Surrogate-model predictions for possibly hypothetical materials (not first-principles results)

Q: What does ML-r2SCAN meta-GGA give for TeO (space group P2₁2₁2₁, orthorhombic)?
A: The hole Fröhlich coupling constant is 1.77.